Read every value below as a machine-learned estimate of what the stated method would give, not as a calculation or measurement. Some random noise has been added.

The estimated r2SCAN+rVV10 functional places the separation energy per unit area (after relaxation, impurity kept on the side that minimizes the energy) for Au(111)/LiTaO3(10-10) (lithium niobate structure) with sulfur at 10.7 atoms per nm² between film and substrate (remark: this method failed a lab check: a work of adhesion's change between two substrates) at 0.3 J m-2.
The estimated HSE prediction for the vacancy-dopant cluster binding energy (amount by which the neutral cluster lies below all its isolated neutral parts) of a monovacancy with two Mg and one Al substituted in its first shell in diamond-cubic Ge is 2.9 eV.
Based on estimated HSE, the binding energy Eb (positive if bound) for neutral pair from neutral constituents for the Cr(Al)–Ag(i) complex in rhombohedral perovskite LaAlO3 is estimated at about 0.6 eV.
If you need the binding energy for neutral defects (positive means attraction) for Se on N's site next to Te on N's site in beta-Si3N4 (P63/m), estimated HSE gives -0.13 eV.
For an interface holding 6.6e14 atoms/cm² of oxygen between Co(0001) and ScPO4(100) (zircon structure) (remark: this method failed a lab check: a work of adhesion's change between two substrates), the estimated r2SCAN+rVV10 relaxed work of separation (impurity left on the energetically preferred surface) is about 0.4 J m-2.
Note on the RuAl(110)/NbB(111) (CrB structure) junction incorporating 6.5e14 atoms/cm² of hydrogen (remark: this method has passed no lab check, and failed one on pairs that react): interfacial work of separation with estimated r2SCAN+rVV10 is 3.0 J m-2.
For a system consisting of nitrogen at an interstitial site at the junction of Cr3Ga and Si(001) (remark: an idealized interface), the estimated r²SCAN segregation energy (minimum dopant energy over interface sites minus its energy within the semiconductor) is about -1.4 eV.
Result for the dopant-decorated vacancy SiBi2V in diamond-cubic Ge (Fd-3m), estimated HSE level, total complex binding energy (summed formation energies of the neutral constituents minus that of the neutral cluster): 3.80 eV.
The table lists the estimated HSE association energy (neutral defects, positive means attraction) for a pair made of Sb at the As position and Cl at the As position in zinc-blende gallium monoarsenide as 0.4 eV.
For scandium at an interstitial site trapped by a vacancy with three In on neighbouring lattice sites in Si (elemental silicon) (remark: all defects neutral), the stepwise interstitial binding energy at the estimated HSE level of theory is 1.8 eV.
System: one gold atom in an interstitial position in the interfacial region of TaRh3 (relaxed from COD 1537859)/Si(001) (remark: an idealized interface); functional: estimated r²SCAN; interface segregation energy (referenced to the dopant inside the semiconductor, negative if the best interface site attracts it): -2.1 eV.
Our estimated HSE estimate of the Eb for neutral defects (energy released on pairing) for a vacancy of Te next to Cr on Zn's site in ZnTe (F-43m) is 0.7 eV.
The estimated r²SCAN data give the work of separation (relaxed, with the impurity staying on whichever surface gives the lower energy) for an interface holding carbon at an areal density of 2.9 nm^-2 between Mo(110) and N-terminated Ta2N(11-21) (ε-Fe2N structure) (remark: not checked against measurements) as about 3.37 J m-2.
